{"formula": "V₂Sc₁₅N₃O₅", "sg": "#26", "xc": "ML-hybrid DFT (HSE06)", "estimated band gap Eg [eV]": 0.0}
{"formula": "β-Al1.5Ga0.5O3/β-Al0.5In0.25Ga1.25O3 on β-Ga2O3(001)", "xc": "an ML model of a dielectric-dependent hybrid with spin–orbit coupling", "remark": "this method failed a lab check", "valence band lineup (β-Al₁.₅Ga₀.₅O₃ measured from β-Al₀.₅In₀.₂₅Ga₁.₂₅O₃) [eV]": -0.3}
{"formula": "Bi₄Rb₂O₁₁(100) surface", "sg": "#12", "case": "from the bulk band edges", "xc": "ML-hybrid DFT (HSE06)", "ionisation energy [eV]": 6.8}
{"formula": "Pd₅₀Ta₂₇", "sg": "#1", "xc": "ML-DFT (r2SCAN)", "modulus of rigidity (G) [GPa]": 65}
{"formula": "Ta₃Ca/SiO₂ stack", "xc": "ML-DFT (r2SCAN)", "remark": "a learned potential made the glass", "unrelaxed work of adhesion [J m-2]": 2.4}
{"formula": "Zr₃Au/AlSb(001)", "xc": "ML-r2SCAN with HSE06 band edges", "remark": "this method failed a lab check", "electron barrier height [eV]": 0.8}
{"formula": "TiY₂N₂", "sg": "#38", "xc": "ML-DFT (r2SCAN)", "ΔHf [eV/atom]": -1.5}
{"formula": "TiHg₂", "sg": "#164", "xc": "ML-DFT (r2SCAN)", "modulus of rigidity (G) [GPa]": 19}
{"formula": "AuAl2 on Si(110)", "xc": "ML-r2SCAN with HSE06 band edges", "remark": "this method failed a lab check", "electron barrier height [eV]": 0.7}
{"formula": "CSb7", "sg": "P2/m", "case": "(110) surface", "xc": "ML-DFT (r2SCAN)", "electron work function [eV]": 4.3}
{"formula": "BiGdSr", "sg": "#129", "xc": "ML-r2SCAN+rVV10", "Drude plasma frequency [eV]": 1.8}
{"formula": "ScBiY₂O₆(0001) surface", "sg": "#148", "xc": "ML-DFT (r2SCAN)", "surface formation energy [J m-2]": 0.8}
{"formula": "La₃Si₄(0001) surface", "sg": "#176", "xc": "ML-DFT (r2SCAN)", "surface formation energy [J m-2]": 1.0}
{"formula": "interface of PbHfₓTi₁₋ₓO₃ (x = 0.75) with AgSbO₃, coherently strained to (001)-oriented K₀.₅Na₀.₅NbO₃", "xc": "an ML model of a dielectric-dependent hybrid with spin–orbit coupling", "remark": "this method failed a lab check", "valence band lineup (PbHf₀.₇₅Ti₀.₂₅O₃ measured from AgSbO₃) [eV]": 0.3}
{"formula": "C₇H₅NO₅Pb", "sg": "#6", "xc": "ML-r2SCAN+rVV10", "estimated band gap Eg [eV]": 3.2}
{"formula": "tetragonal HfO₂(101) grown on cubic AlAs(100)", "xc": "ML-r2SCAN+rVV10 with HSE06 band edges", "valence band lineup (HfO₂ measured from AlAs) [eV]": -3.7}
{"formula": "OsHfF₆", "sg": "#166", "xc": "ML-hybrid DFT (HSE06)", "electronic dielectric constant": 2.4}
{"formula": "ZnCl₂", "sg": "#62", "xc": "ML-r2SCAN+U", "remark": "without LO-TO splitting", "highest-frequency Γ mode without LO–TO splitting [cm^-1]": 324}
{"formula": "Sn₃Zn₃Cu₆Se₄S₈", "sg": "#8", "case": "N(S) defect", "xc": "ML-r2SCAN with HSE06 band edges", "remark": "further charges may be stable", "E(0/1−) - E_VBM [eV]": 0.1}
{"formula": "ZnCr2ZrSe6", "sg": "P-3m1", "case": "(01-12) surface", "xc": "ML-DFT (r2SCAN)", "surface formation energy [J m-2]": 0.4}
{"formula": "PdRb₂F₆", "sg": "#225", "xc": "ML-DFT (r2SCAN)", "low-frequency dielectric constant": 4.4}
{"formula": "Pt₂Ti₁₁Ca₂N₁₂", "sg": "#221", "xc": "ML-DFT (PBEsol)", "electron-phonon resistivity at 300 K [μΩ-cm]": 45}
{"formula": "amorphous Si64Mg36 oxynitride with 42% N", "xc": "ML-DFT (r2SCAN)", "remark": "a learned potential made the glass", "low-frequency dielectric constant": 8}
{"formula": "amorphous Zr81Zn19", "xc": "ML-DFT (r2SCAN)", "remark": "a learned potential made the glass", "gravimetric density [g/cm3]": 6.7}